These notes report only estimates from a machine-learned model of what the named methods would give, not calculations or measurements. Some random noise has been added.

What does surrogate r2SCAN give for the work of separation (relaxed, with the impurity staying on whichever surface gives the lower energy) of Sn(100)/TiSi(210) (FeB structure) with 4.1e14 B atoms per square centimetre between film and substrate (remark: not checked against measurements)? 1.3 J/m2.
System: the Nb_i defect at an interface site in the VSi2/Ge(001) stack (remark: an idealized interface); functional: surrogate r2SCAN; dopant segregation energy (positive if the dopant prefers the semiconductor interior to every interface site): -3.30 eV.
At the surrogate HSE06 level, the interstitial trapping energy (energy before capture minus energy after, neutral charge states throughout) for a single Ni interstitial trapped by a dopant-vacancy complex of composition Sn3V in germanium is about 2.6 eV.
Density functional theory with surrogate r2SCAN puts the bulk-to-interface segregation energy for the amorphous Sn0.6Zn0.4O1.6/Si(001) interface with an extra O atom between lattice sites (remark: an idealized interface; a learned potential made the glass) at -1.5 eV.
Next is the Ti_i defect in the first coordination shell of As on the O sublattice in α-Al2O3 (remark: all defects neutral), where surrogate HSE06 puts the binding energy at 5.6 eV.
The surrogate r2SCAN bulk-to-interface transfer energy (dopant energy at the best interface site minus that in the semiconductor) for an extra Ni atom between lattice sites placed at the V2B3-on-Si(001) interface (remark: an idealized interface) is -1.9 eV.
